compound; symmetry; system; functional; electron effective mass [m_e]
MgGeN2; Pna21; carriers: electrons; ML-HSE06 with spin-orbit coupling where it matters, over all directions; 0.27
NaPF6; R-3; -; ML-r²SCAN; 0.7
Mg3Te2S; P3m1; -; ML-r2SCAN+rVV10; 0.27
Zn2GaCoF12; R-3; -; ML-r²SCAN; 14
GeSb5O12; Imm2; -; ML-r²SCAN; 1.3
NiZr2O5; P-1; -; ML-r2SCAN+U; 5
NaZnCdInCl6; R-3m; -; ML-r2SCAN+rVV10; 0.7
Na2AlGaC4O12; P-1; -; ML-r2SCAN+rVV10; 1.2
Cs2AgInBr6; Fm-3m; -; ML-r2SCAN+rVV10; 0.21
Cs3LiTe4; P21212; -; ML-HSE06 with spin-orbit coupling where it matters, over all directions; 0.7
Li5AlS2O8; C2; -; ML-r²SCAN; 2.4
C12H12N10O10S2Ba; P-1; -; ML-r2SCAN+rVV10; 11
Rb2PaF6; P42/mnm; -; ML-r²SCAN; 1.1
Ba2La2O5; Pnma; -; ML-HSE06 with spin-orbit coupling where it matters, over all directions; 0.7
Fr2BiCu3F11; Cm; -; ML-r2SCAN+U; 10
K4Rb2Y3Np3Se12; C2/c; -; ML-r2SCAN+rVV10; 0.6
Y3ScS6; Cmc21; -; ML-r2SCAN+rVV10; 1.2
Ca5Si2P6; Pbam; -; ML-r²SCAN; 0.3
Sb12Br2ClO12F9; P1; -; ML-r2SCAN+rVV10; 2.0
Gd4N2SeS2; C2/m; -; ML-r²SCAN; 1.0
Bi3MoWBrO10; P4/mmm; -; ML-r²SCAN; 0.6
RbW3Cl9; P-3; -; ML-r2SCAN+U+rVV10; 20
K2Pb3O4; P1; -; ML-r²SCAN; 0.6
Cs4GeSe9; C2/c; -; ML-r2SCAN+rVV10; 1.4